Machine-learning estimates, not calculations

A Mo-for-Si substitution adjacent to a Si vacancy defect in HfSiO$_{4}$ (hafnium silicate) (I4$_{1}$/amd) was studied in ML-estimated HSE06, where its binding energy (positive if they attract) (Mo_Si(+2) + v_Si(-4) → Mo_Si–v_Si(-2)) equals 3.03 eV.

A Na-for-Si substitution adjacent to an Y-for-C substitution in 4H-silicon carbide was studied in estimated HSE06 (remark: shallow levels aren't counted), where its transition level above valence band (-2/-3) equals 3.11 eV.

Within surrogate HSE06, antisite N on the B sublattice adjacent to a N vacancy defect in h-boron nitride is found to have a binding energy (positive if they attract) (Fermi level at the conduction band's bottom) of 3.25 eV.

Within ML-HSE06, an As-for-O substitution adjacent to a P-for-O substitution in β-gallium oxide (C2/m) is found to have a binding energy (positive if they attract) (As_O(+1) + P_O(+3) → As_O–P_O(+4)) of 1.29 eV.

Within ML-predicted HSE06, H in an interstitial position adjacent to N in an interstitial position in α-alumina (R$\bar{3}$c) is found to have a binding energy (positive if they attract) (between neutral defects) of 4.46 eV.

A Li-for-Hf substitution adjacent to Na in an interstitial position in HfO$_{2}$ (hafnium oxide) (Pca2$_{1}$) was studied in ML-HSE06, where its binding energy (positive if they attract) (Li_Hf(0) + Na_i(+1) → Li_Hf–Na_i(+1)) equals 0.9 eV.

Within ML-HSE06, a C-for-O substitution adjacent to a F-for-O substitution in B4 zinc oxide (remark: shallow levels aren't counted) is found to have a transition level above valence band (+5/+3) of 0.01 eV.

Within estimated HSE06, a W-for-In substitution adjacent to N in an interstitial position in CuAu-I ordered In$_{0.5}$Ga$_{0.5}$As (P$\bar{4}$m2) (ordered arrangement of the alloy atoms) (remark: shallow levels aren't counted) is found to have a transition level above valence band (+2/+1) of 0.37 eV.

A Ca-for-Sn substitution adjacent to Mn in an interstitial position in rutile tin dioxide was studied in estimated HSE06 (remark: shallow levels aren't counted), where its transition level above valence band (+3/+2) equals 0.25 eV.

Na on Ga's site next to interstitial Cl in wurtzite GaN (P63mc) was studied in surrogate HSE06, where its binding energy (positive if they attract) (Fermi level at the valence band's top) equals 1.25 eV.

Within surrogate HSE06, a B-for-W substitution adjacent to a Re-for-W substitution in 2H-tungsten diselenide (P6$_{3}$/mmc) (remark: shallow levels aren't counted) is found to have a transition level above valence band (-1/-2) of 0.95 eV.

A Ga-for-Mo substitution adjacent to Li in an interstitial position in molybdenite (molybdenum disulfide) (P6$_{3}$/mmc) was studied in ML-predicted HSE06 (remark: shallow levels aren't counted), where its transition level above valence band (0/-1) equals 0.18 eV.

The Mo–vacancy pair moving on the Sc sublattice in bixbyite scandium oxide (Ia$\bar{3}$) (q = -2) was studied in estimated r²SCAN, where its migration barrier equals 3.1 eV.

A K-for-La substitution adjacent to a Nb-for-La substitution in hexagonal lanthanum oxide (P$\bar{3}$m1) was studied in ML-predicted HSE06, where its binding energy (positive if they attract) (K_La(-2) + Nb_La(+2) → K_La–Nb_La(0)) equals 0.88 eV.

Within estimated r²SCAN, Mo$_\text{i}$ migration in wurtzite aluminum nitride (P6$_{3}$mc) (q = +4) is found to have a migration barrier of 2.13 eV.

Br$_\text{i}$ migration in ordered zinc blende Si$_{0.5}$Ge$_{0.5}$ (F$\bar{4}$3m) (q = +3) was studied in surrogate r²SCAN, where its migration barrier equals 1.8 eV.